Machine-learning estimates, not calculations

| Crystal | Case | Method | Result |
|---|---|---|---|
| monoclinic hafnia | Lu_Hf-Ni_Hf pair | ML-predicted HSE06 | binding energy for neutral pair from neutral constituents (energy released on pairing) 0.78 eV |
| sapphire (aluminum oxide) | F_O-N_i pair | ML-predicted HSE06 | binding energy for F_O (q = +1) + N_i (q = -1) ⇌ (F_O-N_i) (q = 0) (energy released on pairing) 1.1 eV |
| zinc-blende silicon carbide | Ge_C-Ti_Si pair | ML-estimated HSE06 | binding energy for Ge_C (q = +1) + Ti_Si (q = 0) ⇌ (Ge_C-Ti_Si) (q = +1) (energy released on pairing) 0.43 eV |
| silicon | Ag_Si-S_Si pair | ML-HSE06 | binding energy for neutral pair from neutral constituents (energy released on pairing) 2.43 eV |